Q: What does ML-r2SCAN+rVV10 give for Al₀.₆₉P₀.₃₁O₁.₈₁ glass (remark: a learned potential made the glass)?
A: The E_form is -2.95 eV per atom.

Q: What does ML-r2SCAN+rVV10 give for Te₀.₃₆Zn₀.₂₄Si₀.₂Al₀.₂O₁.₆₆ glass (remark: a learned potential made the glass)?
A: The E_form is -2.02 eV per atom.